ML estimates for real and hypothetical materials.

We ran ML-r2SCAN+U+rVV10 shifted to the HSE06 gap on Cs2FeCl4 [I4/mmm] and found that its birefringence at long wavelengths is 0.0077.
When Ga2S3 [P-3c1] is calculated with ML-r2SCAN with spin–orbit coupling, the valence spin splitting is 0.00 meV.
We ran ML-r2SCAN on BaPd2AuP [P4/nmm] and found that its interband ε2 (1 eV) is 19.4.
We ran ML-r2SCAN on YNiSb [F-43m] and found that its largest longitudinal g is 20 mV m/N.
When AcAl(BO3)2 [P1] (at 300 K) is calculated with ML-r2SCAN, the median lifetime (heat carriers) is 6.6 ps.
We ran ML-r2SCAN on Ba2CuIn [P4/mmm] and found that its highest plasma frequency is 4.10 eV.
We ran ML-r2SCAN shifted to the HSE06 gap on AlTiNbO6 [Pna2_1] and found that its birefringence at long wavelengths is 0.104.
When Y4ErGa2Ge9 [P-6m2] is calculated with ML-r2SCAN, the states at Fermi level is 0.303 per eV per atom.